KRb3Na2GaAs3 [Ibam, No. 72] was studied in ML-r2SCAN+rVV10, where its mean electron effective mass equals 0.187 m_e.